Values estimated by a neural network for known or invented materials

compound; space group; case; functional; remark; formation energy E_f of the defect with charge 0 for a Fermi level at the top of the valence band [eV]
Ba2ZnSi2O7; P-421m, #113; B replacing Si, under the most favorable growth conditions for the defect; ML-r²SCAN with HSE06 band edges; further charges may be stable; 1.94
Al2Si2O7; C2/c, #15; H interstitial, under the most favorable growth conditions for the defect; ML-r²SCAN with HSE06 band edges; further charges may be stable; 3.38
ordered Ba0.25Sr0.75F2; Pm-3m, #221; H interstitial, under the most favorable growth conditions for the defect; ML-r²SCAN with HSE06 band edges; further charges may be stable; 3.07
AgInSe2; I-42d, #122; Ag monovacancy, under the most favorable growth conditions for the defect; ML-r²SCAN+rVV10 with HSE06 band edges; further charges may be stable; 0.76
Ga2S3; P61; Fe on S's site, in the growth that favours it most; ML-r²SCAN with HSE06 band edges; further charges may be stable; 1.83
o-P2O5; -; H interstitial, under the most favorable growth conditions for the defect; ML-r²SCAN with HSE06 band edges; further charges may be stable; 2.57
ordered In0.5Al0.5As; R3m, #160; Ho replacing In, under the most favorable growth conditions for the defect; ML-r²SCAN with HSE06 band edges; further charges may be stable; 1.86
MgCd3S4; P-43m; Zn on Cd's site, in the growth that favours it most; ML-r²SCAN+rVV10 with HSE06 band edges; further charges may be stable; 0.10
ordered GeTe0.75S0.25; P-1, #2; Te-on-S antisite, under the most favorable growth conditions for the defect; ML-r²SCAN+rVV10 with HSE06 band edges; further charges may be stable; 0.00
ScPSe3S; P-1, #2; F replacing S, under the most favorable growth conditions for the defect; ML-r²SCAN+rVV10 with HSE06 band edges; further charges may be stable; 1.45
ordered Mg0.5Zn0.5O; Pmc21, #26; Cl replacing O, under the most favorable growth conditions for the defect; ML-r²SCAN with HSE06 band edges; further charges may be stable; 1.88
ordered Zr0.75Ti0.25O2; I-42m, #121; O monovacancy, under the most favorable growth conditions for the defect; ML-r²SCAN with HSE06 band edges; further charges may be stable; 1.70